Na2MnS2 [No. 36] by ML-r²SCAN -> low-frequency dielectric constant 8.6
Zn5I2O12 [Pn-3] by ML-r²SCANh -> low-frequency dielectric constant 13.3
ZrU2O8 [No. 121] by ML-r²SCAN and r²SCAN+rVV10 -> low-frequency dielectric constant 23.7
BaSbS3 [No. 14] by ML-r²SCAN and r²SCAN+rVV10 -> low-frequency dielectric constant 16.0